Every entry in this file is a machine-learned estimate of what the listed functional would return, not a calculated or measured result. Some random noise has been added.

The predicted pair binding energy (neutral charge states, negative if unbound) for the Si_Zn substitutional defect and interstitial Ru in adjacent positions in the ZnO (P63mc) lattice, using estimated HSE06, is 0.4 eV.
What does estimated HSE06 give for the pair dissociation energy (energy needed to split the neutral pair into isolated neutral defects) of interstitial S in the first coordination shell of Bi occupying one N site in AlN (P63mc)? 1.5 eV.
The value we adopt for the estimated HSE06 stepwise interstitial binding energy of a single Na interstitial held at the AsV cluster in germanium (remark: all defects neutral) is 1.4 eV.
Q: What is the estimated r2SCAN segregation energy (minimum dopant energy over interface sites minus its energy within the semiconductor) for the HfRu (relaxed from COD 1538250)/Si(001) interface with one Ta atom in an interstitial position (remark: an idealized interface)? A: -2.0 eV.
Entry for the first-neighbour pair formed by the Zr_i defect and the B-on-Mo substitution in MoS2 (P63/mmc): estimated HSE06 pair stabilization energy (energy saved by combining two neutral defects into a neutral complex) = 3.7 eV.
The entry for Ru(0001) on litharge-type PbO(001) with Cl at 1/2 monolayer coverage between them (remark: not checked against measurements) records the estimated r2SCAN relaxed separation energy per unit area as 0.1 J/m².
The short answer is that the estimated HSE06 pair binding energy for a complex of Ti substituting for Ga and one Cd atom in place of a host Ga atom at nearest-neighbour separation in GaSb (remark: all defects neutral) is 1.1 eV.
If you need the segregation energy (best interface site versus semiconductor bulk, negative values favour pile-up) for interstitial Co sitting between the YCu2 (relaxed from COD 2310298) film and the Si(111) surface (remark: an idealized interface), estimated r2SCAN gives about -1.6 eV.
The table lists the estimated r2SCAN+rVV10 film-substrate work of separation (including relaxation, with the impurity remaining on the surface where it is more stable) for the Pt(001)/Li-ended LiAlO2(101) (γ-LiAlO2 structure) stack with 1.3e15 Cl atoms per square centimetre between the layers (remark: this method failed a lab check: a work of adhesion's change between two substrates) as 0.80 J/m².
Using estimated r2SCAN, we find that the interfacial work of separation for matlockite-type LaOBr(001) covered first with 5.8 atoms/nm² of O and then with Ni(111) (remark: not checked against measurements) is 0.35 J/m2.
